# Values estimated by a neural network for possibly hypothetical materials (not first-principles results)

Calculations on BeFeSiO4 (R3) with ML-HSE06 yield a clamped-ion dielectric permittivity ε(∞) of 2.94. Calculations on Sr2CaBiN (P4/mmm) with ML-HSE06 yield a clamped-ion dielectric permittivity ε(∞) of 9.2. With ML-HSE06, we obtain for the lithium strontium arsenide Li4SrAs2 (P321) a clamped-ion dielectric permittivity ε(∞) of 7.15. Calculations on In4Sb2S9 (P2_1/m) with ML-r2SCAN yield a clamped-ion dielectric permittivity ε(∞) of 7.84. Calculations on Hf3GeSi2O12 (I-4m2) with ML-r2SCAN yield a clamped-ion dielectric permittivity ε(∞) of 3.88. Calculations on the strontium calcium phosphide SrCa4P8 (C2/m) with ML-r2SCAN yield a clamped-ion dielectric permittivity ε(∞) of 8.1. With ML-r2SCAN, we obtain for MgSeO4 (Imma) an electronic part of the relative permittivity at the r²SCAN level of 2.75. With ML-HSE06, we obtain for ZnGaAlTe4 (Pbcn) a clamped-ion dielectric permittivity ε(∞) of 7.70. With ML-r2SCAN, we obtain for Ba4Ca2Sc3O3F16 (R-3m) a clamped-ion dielectric permittivity ε(∞) of 2.76. Calculations on Y2S3 (Pna21) with ML-HSE06 yield a clamped-ion dielectric permittivity ε(∞) of 6.39. Calculations on BaHfSiMo2O11 (C2/m) with ML-HSE06 yield a clamped-ion dielectric permittivity ε(∞) of 3.32. With ML-HSE06, we obtain for SrAu2SnS4 (C2221) a clamped-ion dielectric permittivity ε(∞) of 6.43. With ML-r2SCAN+U+rVV10 and HSE06, we obtain for the nickel iodide NiI2 (R-3m) a clamped-ion dielectric permittivity ε(∞) of 5.47. With ML-r2SCAN, we obtain for Er2MgSc2Ga6O16 (Pca2_1) an electronic part of the relative permittivity at the r²SCAN level of 3.91. Calculations on KSb2Se4 (P-1) with ML-r2SCAN yield an electronic part of the relative permittivity at the r²SCAN level of 9.1. With ML-r2SCAN, we obtain for Pb2(GdO3)Br (P321) a clamped-ion dielectric permittivity ε(∞) of 4.58. With ML-HSE06, we obtain for RbAg2PSeS3 (Cm) a clamped-ion dielectric permittivity ε(∞) of 5.10. With ML-r2SCAN+U and HSE06, we obtain for NiMnO2F2 (P2/c) a clamped-ion dielectric permittivity ε(∞) of 4.36. With ML-HSE06, we obtain for the barium yttrium protactinium oxide Ba2YPaO6 (C2/m) a clamped-ion dielectric permittivity ε(∞) of 3.81. With ML-HSE06, we obtain for Ag2MgSH2 (Cmc21) a clamped-ion dielectric permittivity ε(∞) of 5.16. Calculations on the sodium lithium protactinium selenide NaLiPaSe3 (P2_1/m) with ML-HSE06 yield a clamped-ion dielectric permittivity ε(∞) of 5.27. With ML-HSE06, we obtain for SrSnOTe (Pnma) a clamped-ion dielectric permittivity ε(∞) of 8.5. Calculations on Cu2BeSiTe4 (I-4) with ML-r2SCAN yield an electronic part of the relative permittivity at the r²SCAN level of 10.7. With ML-HSE06, we obtain for spinel CdSc2Se4 a clamped-ion dielectric permittivity ε(∞) of 6.99. Calculations on K2La2Y2Zr4O15 (P2) with ML-r2SCANh yield a clamped-ion dielectric permittivity ε(∞) of 3.80. Calculations on Rb2NaPO4 (Cmc2_1) with ML-r2SCAN yield a clamped-ion dielectric permittivity ε(∞) of 2.39. Calculations on the thallium scandium sulfide Tl3ScS3 (P-6) with ML-r2SCAN yield an electronic part of the relative permittivity at the r²SCAN level of 8.6. Calculations on the zinc zirconium oxide ZnZrO3 (R3c) with ML-r2SCAN yield a clamped-ion dielectric permittivity ε(∞) of 4.57. With ML-r2SCAN+U and HSE06, we obtain for the zinc nickel tungsten oxide ZnNiW2O8 (P1) a clamped-ion dielectric permittivity ε(∞) of 4.56. Calculations on BaSr3In2Cl2O6 (Pm) with ML-r2SCAN yield a clamped-ion dielectric permittivity ε(∞) of 3.71. With ML-r2SCAN, we obtain for K2RbBa12Sb9O36 (C2/c) a clamped-ion dielectric permittivity ε(∞) of 3.51. Calculations on the strontium yttrium silver oxide SrYAgO3 (P2_1/m) with ML-HSE06 yield a clamped-ion dielectric permittivity ε(∞) of 3.77.